# Properties predicted by machine learning for real and hypothetical materials

[ML-r2SCAN+rVV10 with HSE06 band edges] I4/mmm WSi2(001) on I-4 ZnAl2Se4(001) (remark: this method failed a lab check): φBn = 1.4 eV
[ML-r2SCAN+rVV10 with HSE06 band edges] I4/mcm Hf2Si(101) on P42/nmc ZrO2(101) (remark: this method failed a lab check): φBn = 1.4 eV
[ML-r2SCAN+rVV10 with HSE06 band edges] cubic Ge (111) contacted by TiAl3-type NbGa₃ (101) (remark: this method failed a lab check): φBn = 0.6 eV
[ML-r2SCAN+rVV10 with HSE06 band edges] rhombohedral LaCuO₂ (01-12) contacted by cubic TiRu (111) (remark: this method failed a lab check): φBn = 1.3 eV
[ML-r2SCAN+rVV10 with HSE06 band edges] orthorhombic PrScO₃ (100) contacted by α-Co₂Si (100) (remark: this method failed a lab check; 4f levels left out): φBn = 2.5 eV
[ML-r2SCAN+rVV10 with HSE06 band edges] rhombohedral Ca₂AsI (10-14) contacted by hexagonal Mg (0001) (remark: this method failed a lab check): φBn = 0.7 eV
[ML-r2SCAN+rVV10 with HSE06 band edges] tetragonal BaMoO₄ (001) contacted by cubic SrPd₂ (100) (remark: this method failed a lab check): φBn = 0.7 eV
[ML-r2SCAN+rVV10 with HSE06 band edges] orthorhombic perovskite BaTiO₃ (010) contacted by hexagonal AuSn (10-10) (remark: this method failed a lab check): φBn = 0.2 eV
[ML-r2SCAN+rVV10 with HSE06 band edges] Fd-3m LiZn(111) on R-3c AlF3(0001) (remark: this method failed a lab check): φBn = 2.2 eV
[ML-r2SCAN+rVV10 with HSE06 band edges] P63/mmc Sr(10-10) on P213 RuSi(110) (remark: this method failed a lab check): φBn = 0.5 eV
[ML-r2SCAN+rVV10 with HSE06 band edges] rhombohedral MgTiO₃ (01-12) contacted by cubic YZn (100) (remark: this method failed a lab check): φBn = 0.8 eV
[ML-r2SCAN+rVV10 with HSE06 band edges] monoclinic Y₂Si₂O₇ (010) contacted by orthorhombic YGe₃ (010) (remark: this method failed a lab check): φBn = 1.4 eV
[ML-r2SCAN+rVV10 with HSE06 band edges] α-CaF₂ (110) contacted by hexagonal Ru (0001) (remark: this method failed a lab check): φBn = 3.8 eV
[ML-r2SCAN+rVV10 with HSE06 band edges] orthorhombic FeSi₂ (110) contacted by orthorhombic Pd₃Te₂ (010) (remark: this method failed a lab check): φBn = 1.1 eV
[ML-r2SCAN+rVV10 with HSE06 band edges] tetragonal BaTiO₃ (100) contacted by rutile-type RuO₂ (110) (remark: this method failed a lab check): φBn = 1.4 eV
[ML-r2SCAN+rVV10 with HSE06 band edges] tetragonal Ba₄As₂O (110) contacted by tetragonal NbP (001) (remark: this method failed a lab check): φBn = 0.2 eV